| Formula | Symmetry | System | Method | Remark | Result |
|---|---|---|---|---|---|
| SnRuSr$_{4}$O$_{8}$ | Cmmm | - | ML-r²SCAN | - | hole mass 3.6 m_e |
| Rb2Hf6Sc2MnN11 | P3m1 | - | ML-r²SCAN | - | bulk modulus 165 GPa |
| ZrAu2AsP | P3m1 | (11-20) surface | ML-r²SCAN+rVV10 | - | surface energy 1.00 J/m² |
| LaScO3/SrHf0.25Ti0.75O3 on LaScO3(001) | - | - | an ML model of a dielectric-dependent hybrid + SOC | this method failed a lab check | hole barrier from the first layer into the second -0.21 eV |
| PtRh$_{2}$Sb | Immm | - | ML-r²SCAN | - | plasma frequency 4.57 eV |
| GaAs/In0.375Al0.625P0.9375Sb0.0625 on InAs(001) | - | - | ML-HSE06 + SOC | this method failed a lab check | electron barrier from the first layer into the second 0.51 eV |
| TaSi$_{2}$(0001) on a LiTaO$_{3}$(11$\bar{2}$0) substrate | - | - | ML-r²SCAN+rVV10 | this method failed a lab check | work of separation 1.82 J/m² |
| (013) SnZnAg surface | Pnma | - | ML-r²SCAN+rVV10 | - | surface energy 0.79 J/m² |
| Pd$_{2}$Sc | I4/mmm | neutral scandium vacancy (V$_{Sc}$), Sc-rich | ML-r²SCAN | - | defect formation energy 3.59 eV |
| YSe$_{2}$O$_{6}$ | P2$_{1}$/c | - | ML-r²SCAN | - | estimated band gap 0.00 eV |
| PbNiMgO$_{4}$ | Imma | - | ML-r²SCAN+U | - | mean electron mass 0.34 electron masses |
| Ga$_{7}$IrZn$_{8}$Cu$_{8}$Be$_{8}$Se$_{32}$ | C2 | - | ML-r²SCAN+rVV10 | - | energy of formation -0.65 eV per atom |
| VBaSbO$_{6}$ | P$\bar{3}$1c | potassium on the barium site (K$_{Ba}$) | ML-HSE | further charges may be stable | transition level above valence band (+1/0) 0.60 eV |
| ordered Hf$_{0.5}$Ti$_{0.5}$S$_{2}$ | P2$_{1}$ | sulfur vacancy (V$_{S}$) | ML-r²SCAN with HSE06 band edges | further charges may be stable | transition level above valence band (0/-1) 1.08 eV |
| NbCr$_{2}$InS$_{6}$ | R3 | - | ML-r²SCAN | - | estimated band gap 0.00 eV |
| NiSi$_{2}$(110)–ZrS$_{2}$ monolayer interface | - | - | ML-r²SCAN+rVV10 with HSE06 band edges | this method failed a lab check | electron barrier 0.35 eV |
| Cd3SiO5 | P4/nmm | - | ML-r²SCAN+rVV10 | - | mean electron mass 0.267 electron masses |
| Rh2ZrSn | Fm-3m | (110) surface | ML-r²SCAN | - | work function 4.08 eV |
| AlAs$_{0.4375}$Sb$_{0.5625}$/InAs$_{0.875}$Sb$_{0.125}$, (001) orientation, at the in-plane lattice constant of InAs | - | - | ML-HSE06 + SOC | this method failed a lab check | hole barrier from the first layer into the second -0.12 eV |
| Sr2Y2S5 | C2/m | Mg on Y's site | an ML model of the study of a defect (r²SCAN, against HSE06's band edges) | further charges may be stable | defect's formation energy in mid-gap, under the growth that favours it 0.49 eV |
| (010) AuAc$_{2}$Rb$_{3}$S$_{4}$ surface | P2$_{1}$2$_{1}$2$_{1}$ | - | ML-r²SCAN | - | surface energy 0.32 J/m² |
| SrP8 | P-1 | at 300 K | ML-r²SCAN | - | isotopically pure lattice thermal conductivity 3.3 W/(m K) |
| (101) Ga$_{3}$Fe$_{2}$Ti surface | C2/m | - | ML-r²SCAN | - | work function 4.42 eV |
| aluminum tantalate | I4$_{1}$md | - | ML-HSE | without LO-TO splitting | top optical phonon 901 cm⁻¹ |
| Pt$_{3}$Sn(111)/rutile-type TiO$_{2}$(100) interface | - | - | ML-r²SCAN+rVV10 | this method failed a lab check | work of separation 0.54 J/m² |
| monolayer WSi2N4 on As(0001) | - | - | ML-r²SCAN+rVV10 with HSE06 band edges | this method failed a lab check | electron barrier 1.50 eV |
| (331) C$_{10}$H$_{12}$ZnCl$_{2}$O$_{6}$ surface | C2/c | from the bulk band edges | ML-HSE | - | ionization potential 7.09 eV |
| Ni$_{3}$Tl gate on Al$_{2}$O$_{3}$ | - | - | ML-r²SCAN | a learned potential made the glass; this method failed a lab check | effective work function 4.12 eV |
| B6Se | R-3m | N on Se's site | ML-HSE | further charges may be stable | transition level above valence band (0/-1) 0.78 eV |
| amorphous Mg47Al36Y17 oxynitride with 20% N | - | - | ML-r²SCAN | a learned potential made the glass | estimated gap with tail states 2.84 eV |
| Cu$_{2}$TeBr$_{6}$ | R$\bar{3}$ | cobalt on the copper site (Co$_{Cu}$) | ML-HSE | further charges may be stable | transition level above valence band (0/-1) 2.05 eV |
| V$_{7}$PtMg$_{32}$O$_{40}$ | Cm | - | ML-r²SCAN+U | - | hole mass 19.0 m_e |